Compound; Symmetry; System; Theory; Result
K3CeNpCrSe6; C2/c; for T = 300 K; ML-r²SCAN+rVV10; isotopically pure lattice thermal conductivity 2.1 W/mK
dineodymium triselenide; Pnma; temperature: 300; ML-r²SCAN; average LTC at room temperature excluding isotope scattering, from r2SCAN Boltzmann transport calculations 2.2 W/mK
BaZrN2; P4/nmm; -; ML-r²SCAN; average LTC at room temperature excluding isotope scattering, from r2SCAN Boltzmann transport calculations 5 W/mK
Ca2SiS4; P21; temperature: 300; ML-r²SCAN; average LTC at room temperature excluding isotope scattering, from r2SCAN Boltzmann transport calculations 0.9 W/mK